ML-DFT (r2SCAN) predicts that c-BN(001) with a LaC$_2$ overlayer has an interface energy of 3.2 J/m². ML-DFT (r2SCAN) gives the (001) surface of Mg4Ir3PdPt3Rh [P4/nbm] a work function of 4.6 eV. ML-DFT (r2SCAN) predicts that Sr$_3$Ag$_4$Zn$_2$ [C2/m] has a shear modulus of 15 GPa. ML-DFT (r2SCAN) gives C$_6$H$_6$N$_4$O$_8$ [P$\bar{1}$] an electronic permittivity by r2SCAN of 2.7. ML-optB86b-vdW predicts that RbLi3Al4Sb8 [P4/mmm] has an estimated band gap of 0.1 eV. ML-r2SCAN+rVV10 with HSE06 band edges predicts that SrS$_2$(001)/TiO$_2$(101) (P4$_2$/mnm) has a valence offset (film less substrate) of 2.0 eV. ML-DFT (r2SCAN) predicts that Sr$_7$La$_2$SbRhO$_{14}$ [P2$_1$2$_1$2] has a hole mass of 11 m_e. ML-r2SCAN+rVV10 predicts that amorphous ZnO-WO$_3$-Ga$_2$O$_3$ (28.4 mol% WO$_3$ and 5.3 mol% Ga$_2$O$_3$, balance ZnO) (remark: a learned potential made the glass) has a formation energy of -1.9 eV/atom. ML-DFT (r2SCAN) gives Sr$_{25}$Sc$_8$Cu$_{12}$Pd$_8$Pt$_{12}$ [I4/m] a bulk modulus of 48 GPa. ML-r2SCAN+rVV10 with HSE06 band edges predicts that an Ag(100) contact to GeAsSe(001) (remark: this method failed a lab check) has an electron barrier of 0.6 eV. ML-DFT (r2SCAN) predicts that the aluminum–tin anti-site defect pair in La$_3$Al$_5$SnO$_{14}$ [P321] (charge: 0) has an energy to exchange two nearby atoms of 0.8 eV. ML-DFT-PBEsol predicts that Mn$_3$Pd$_5$ [Cmmm] has a phonon-limited resistivity at 300 K of 9 μΩ cm. ML-r2SCAN+rVV10 predicts that PdMgIn4Ga4F30 [P-1] has a formation energy of -2.8 eV per atom. ML-r2SCAN+rVV10 with HSE06 band edges gives CuAlSe$_2$(110)/InN(11$\bar{2}$0) a valence offset (film less substrate) of 0.5 eV. ML-DD-r2SCANH with spin-orbit coupling gives CsCuScO$_3$ [Cmcm] an estimated band gap of 3.8 eV. ML-DFT (r2SCAN) predicts that Sc$_4$Si$_{12}$Mo$_3$Ir$_2$ [P$\bar{1}$] has a bulk modulus of 163 GPa. ML-HSE06 + SOC gives the interface of In$_{0.1875}$Al$_{0.375}$Ga$_{0.4375}$As with In$_{0.5}$Al$_{0.5}$As$_{0.75}$P$_{0.25}$ on In$_{0.6875}$Ga$_{0.3125}$As(001) (remark: this method failed a lab check) an electron barrier from the first layer into the second of 0.1 eV. ML-r2SCAN with HSE06 band edges gives Ru2B3 on GaAs(001) (remark: this method failed a lab check) an electron barrier of 0.6 eV. ML-r2SCAN+rVV10 with HSE06 band edges gives Pmmn CuTe(001) on F-43m Li2AgSb(100) (remark: this method failed a lab check) an electron barrier of 1.2 eV. ML-r2SCAN with HSE06 band edges predicts that nickel replacing zinc (Ni$_\text{Zn}$) in SrZn$_2$Ge$_2$O$_7$ [Cmcm] (remark: further charges may be stable) has a transition level above valence band (0/-1) of 4.5 eV. ML-DFT (r2SCAN) gives amorphous Si76Al14P10 oxide (remark: a learned potential made the glass) a static dielectric constant of 4.1. ML-r2SCAN with HSE06 band edges predicts that Ge(111) with a BeCu overlayer (remark: this method failed a lab check) has an electron barrier of 0.6 eV. ML-r2SCAN+rVV10 with HSE06 band edges gives Cd(0001) deposited on polar orthorhombic hafnia-type HfO$_2$(110) an electron barrier of 2.5 eV. ML-r2SCANh predicts that RbAlGeO$_4$ [P31c] has an electronic permittivity of 2.5.